Surrogate-model predictions

Pt(001) on SiC(110) (zinc blende structure) / ML-r2SCAN+rVV10 (remark: this method failed its lab check) / work of separation W$_{sep}$: 3.95 J/m^2
P-Ti$_3$AlC(100) on TaN(10$\bar{1}$0) [P$\bar{6}$2m] / ML-r2SCAN+rVV10 / work of separation W$_{sep}$: 3.99 J/m^2
hexagonal Hf(10$\bar{1}$1) on wurtzite-derived Mg$_2$PN$_3$(100) / ML-r2SCAN+rVV10 (remark: this method failed a lab check: work of separation) / work of separation W$_{sep}$: 1.93 J/m^2
P42/mnm GeO2(110) on I4/m CsAgO(110) / ML-r2SCAN+rVV10 / work of separation W$_{sep}$: 0.59 J/m^2
cubic LaPd$_3$(100) on hexagonal WC(10$\bar{1}$0) / ML-r2SCAN+rVV10 / work of separation W$_{sep}$: 3.82 J/m^2
cubic BAs(100) on β-CdUO$_4$(010) / ML-r2SCAN+rVV10 / work of separation W$_{sep}$: 1.42 J/m^2
I4/mcm Hf2Si(101) on P63/mmc TaS2(0001) / ML-r2SCAN+rVV10 / work of separation W$_{sep}$: 2.13 J/m^2
matlockite-type CaHBr(001) on rhombohedral Bi$_2$Te$_2$Se(0001) / ML-r2SCAN+rVV10 / work of separation W$_{sep}$: 0.22 J/m^2
ZrTe₃(001)/LiCoO₂(101̄4) interface / ML-r2SCAN+rVV10 (remark: this method failed a lab check: work of separation) / work of separation W$_{sep}$: 0.45 J/m^2
hexagonal Be(0001) on trigonal GaPO$_4$(0001) / ML-r2SCAN+rVV10 (remark: this method failed a lab check: work of separation) / work of separation W$_{sep}$: 1.81 J/m^2
body-centered cubic V(100) on orthorhombic Na$_2$PtO$_2$(011) / ML-r2SCAN+rVV10 (remark: this method failed a lab check: work of separation) / work of separation W$_{sep}$: 1.13 J/m^2
Hf(0001) on top of KTaO$_3$(110) / ML-r2SCAN+rVV10 (remark: this method failed a lab check: a work of adhesion's change between two substrates) / work of separation W$_{sep}$: 2.29 J/m^2
Pm-3m Ti3AlC(110) on P3221 SiO2(10-11) / ML-r2SCAN+rVV10 (remark: this method failed a lab check: work of separation) / work of separation W$_{sep}$: 3.23 J/m^2
hexagonal Tc(0001) on hexagonal TaSi$_2$(0001) / ML-r2SCAN+rVV10 / work of separation W$_{sep}$: 5.54 J/m^2
P42/nmc ZrO2(001) on I-4 ZnGa2S4(100) / ML-r2SCAN+rVV10 / work of separation W$_{sep}$: 1.06 J/m^2
tetragonal Ni$_3$P(101) on monoclinic Nb$_2$O$_5$(001) / ML-r2SCAN+rVV10 (remark: this method failed a lab check: work of separation) / work of separation W$_{sep}$: 1.08 J/m^2